Compound	Symmetry	Method	Predicted band gap E<sub>g</sub> [eV]
V9Se5S10	P1	ML-HSE06	0.6
triclinic RbV<sub>2</sub>MoO<sub>8</sub>	P-1, no. 2	ML-HSE06	1.6
orthorhombic Mg<sub>3</sub>Mn<sub>3</sub>CdCo<sub>2</sub>Te<sub>9</sub>	Imm2, no. 44	ML-HSE06	1.8
trigonal Rb<sub>2</sub>(SO<sub>4</sub>)<sub>2</sub>·H<sub>2</sub>O	P3<sub>1</sub>21, no. 152	ML-HSE06	7.4
orthorhombic Cs<sub>14</sub>LiLuCd<sub>3</sub>Bi<sub>8</sub>	Cmc2<sub>1</sub>, no. 36	ML-HSE06	0.9
monoclinic Ca<sub>5</sub>AuO	C2/c, no. 15	ML-HSE06	0.0
triclinic NaSCN·2H<sub>2</sub>O	P-1, no. 2	ML-HSE06	5.6
monoclinic Mg<sub>8</sub>MnCr<sub>15</sub>O<sub>32</sub>	C2/m, no. 12	ML-PBE0	4.4
LaGaTeO6	P312	ML-HSE06	5.3
orthorhombic Ca<sub>2</sub>Si<sub>5</sub>N<sub>8</sub>	Pmn2<sub>1</sub>, no. 31	ML-HSE06	4.7
Tl2NpW3O12	R-3m	ML-HSE06	2.1
monoclinic Sr<sub>16</sub>GaSb<sub>6</sub>As<sub>4</sub>	Cm, no. 8	ML-HSE06	0.3
trigonal TlNbS<sub>3</sub>	P-31c, no. 163	ML-HSE06	0.5
rhombohedral LiCuSb<sub>2</sub>Te<sub>4</sub>	R3m, no. 160	ML-HSE06	0.9
monoclinic HgZnSi<sub>2</sub>As<sub>4</sub>	Pc, no. 7	ML-DD-RSH-CAM with spin-orbit coupling	1.3
Sr3LaMn2W2O12	P1	ML-HSE06	1.4